The following values are all machine-learning estimates of the named functional's results, rather than calculations or measurements. Some random noise has been added.

The entry for Cr(110) on MgO(110) (rock salt structure) with 0.83 ML of B where the two meet (remark: not checked against measurements) records the ML-predicted r2SCAN impurity-modified work of separation as about 2.3 J/m².
The ML-predicted r2SCAN film-substrate work of separation (including relaxation, with the impurity remaining on the surface where it is more stable) for an interface holding Cl at a coverage of 0.44 ML between Au(111) and Ni2Si(210) (Co2Si structure) (remark: not checked against measurements) is about 0.0 J/m².
Checked the ML-predicted HSE06 binding energy (neutral pair relative to its separate neutral parts, positive if bound) for substitutional Au on the Si site and a single As atom replacing C on neighbouring sites in 4H-SiC and got 2.50 eV.
For an extra Al atom between lattice sites at an interface site in the VGe2/Si(111) stack (remark: an idealized interface), the ML-predicted r2SCAN solute segregation energy (energy with the dopant at its preferred interface site less that with it in the semiconductor) is -3.2 eV.
Turning to a pair of adjacent defects in silicon comprising Pd occupying one Si site and the In-on-Si substitution, the ML-predicted HSE06 neutral binding energy (referenced to the two isolated neutral defects, positive if pairing is favoured) amounts to 1.14 eV.
Q: What is the ML-predicted r2SCAN segregation energy (negative when the best interface site is more stable than a site inside the semiconductor) for the HfRh3/Si(110) interface with an interstitial Cr atom (remark: an idealized interface)? A: -2.8 eV.
Entry for a single C interstitial at the Si(111) face beneath a layer of PtIn2 (remark: an idealized interface): ML-predicted r2SCAN dopant segregation energy (positive if the dopant prefers the semiconductor interior to every interface site) = -2.27 eV.
ML-predicted r2SCAN predicts the segregation energy (final minus initial energy as the dopant leaves the semiconductor interior for the best interface site) for an interface between Ru2Si and Ge(110) containing the As_Ge substitutional defect (remark: an idealized interface) to be about -1.0 eV.
In ML-predicted HSE06, the pairwise binding energy associated with a defect pair in germanium with O occupying one Ge site next to Mo substituting for Ge (remark: all defects neutral) is 2.3 eV.
For the work of separation after relaxation for an overlayer of Rh(111) on Sr-ended orthorhombic perovskite-type SrHfO3(101) with H at a coverage of 0.38 ML at the buried interface (remark: this method failed a lab check: a work of adhesion's change between two substrates), the ML-predicted r2SCAN+rVV10 value is 1.2 J/m2.
When the Al(111)/TiSi-ended Mn5Si3-type Ti5Si3(0001) stack with O at an areal density of 12.5 nm^-2 between the layers (remark: not checked against measurements) is treated with ML-predicted r2SCAN, the relaxed work of separation (cost per unit area of detaching the film, with the impurity on the more favourable face) is 1.64 J/m².
